(101) monoclinic CaAl₆C₂N₄O₄ surface (C2), from the bulk band edges by ML-DFT-r2SCAN => ionization energy 5.11 eV
(100) orthorhombic C₁₄H₁₆AuN₆S₂ surface (Cmc2₁), from the bulk band edges by ML-r²SCAN+rVV10 => ionization energy 5.41 eV